Rough figures, taken from calculations and perturbed at random.

For a substitutional Be impurity (Ge or Si site) at the Ge-on-Si(110) interface (sheet concentration of 1.59×10¹⁴ atoms/cm²), we find the approximate r²SCAN energy relative to the main interface site (in place of Ge, in the interior of Ge) to be -0.15 eV.
Property: energy relative to the main interface site (in place of N, in the sixth atomic layer of GaN); system: carbon occupying the nitrogen site at the boundary between the Al0.25Ga0.75N layer and the underlying GaN(0001) (sheet concentration of 2.85×10¹⁴ atoms/cm²); approximate r²SCAN value: 0.07 eV.
We report the approximate r²SCAN energy relative to the main interface site (in place of Si, in the first atomic layer of Si) for As substituting for Si at the interface between GaP and the Si(001) substrate (sheet concentration of 1.69×10¹⁴ atoms/cm²) as 0.80 eV.
Modelling F as an interstitial at the interface of Si on Si0.75Ge0.25(001) (1.66×10¹⁴ per cm²) (remark: the alloy is an ordered stand-in) with approximate HSE06, one finds that the energy relative to the main interface site (as an interstitial, in the interior of Si) is 0.0 eV.
Density functional theory with approximate r²SCAN puts the energy relative to the main interface site (in place of Si, in the third atomic layer of Si) for Zn substituting for Si at the interface between GaP and the Si(001) substrate (sheet concentration of 1.69×10¹⁴ atoms/cm²) at about 0.8 eV.
Checked the approximate HSE06 energy relative to the main interface site (in place of Si, in the second atomic layer of Si0.5Ge0.5) for Ga_Ge or Ga_Si at the Si0.5Ge0.5/Si(001) interface (sheet concentration of 1.69×10¹⁴ atoms/cm²) (remark: the alloy is an ordered stand-in) and got about 0.0 eV.
The approximate r²SCAN prediction for the energy relative to the main interface site (in place of Ga, in the third atomic layer of GaN) of Zn substituting for Al or Ga at the AlN/GaN(0001) interface (sheet concentration of 2.85×10¹⁴ atoms/cm²) is about 0.07 eV.
The approximate HSE06 value of the energy relative to the main interface site (in place of In, in the second atomic layer of In0.5Ga0.5As) for Si in place of Al, Ga or In at the interface of In0.5Al0.5As on In0.5Ga0.5As(001) (1.44×10¹⁴ per cm²) is about 0.0 eV.
With the approximate r²SCAN functional, the energy relative to the main interface site (in place of Si, in the third atomic layer of Si) for Bi in place of Ge or Si at the interface of Si0.75Ge0.25 on Si(001) (1.69×10¹⁴ per cm²) (remark: the alloy is an ordered stand-in) works out to 0.09 eV.
When Zn_Ge or Zn_Si at the Si0.75Ge0.25/Si(110) interface (sheet concentration of 1.19×10¹⁴ atoms/cm²) (remark: the alloy is an ordered stand-in) is treated with approximate r²SCAN, the energy relative to the main interface site (in place of Ge, in the second atomic layer of Si0.75Ge0.25) is about 0.10 eV.
Going by approximate r²SCAN, the energy relative to the main interface site (in place of Ga, in the interior of In0.25Ga0.75As) for Al substituting for Ga or In at the In0.25Ga0.75As/GaAs(001) interface (sheet concentration of 1.56×10¹⁴ atoms/cm²) should be about -0.08 eV.
The approximate r²SCAN value of the energy relative to the main interface site (as an interstitial, in the interior of Si) for an interstitial bromine impurity at the film-substrate interface of Si0.5Ge0.5 on Si(111) (sheet concentration of 1.95×10¹⁴ atoms/cm²) (remark: another sort of site lies lower; the alloy is an ordered stand-in) is about 0.31 eV.
For Sb_Ge or Sb_Si at the Si0.75Ge0.25/Si(001) interface (sheet concentration of 1.69×10¹⁴ atoms/cm²) (remark: the alloy is an ordered stand-in), the approximate HSE06 energy relative to the main interface site (in place of Ge, in the interior of Si0.75Ge0.25) is 0.0 eV.
The approximate HSE06 result for the energy relative to the main interface site (in place of Ga, in the interior of In0.5Ga0.5As) of Cd substituting for Ga or In at the In0.5Ga0.5As/InP(001) interface (sheet concentration of 1.43×10¹⁴ atoms/cm²) is about -0.09 eV.
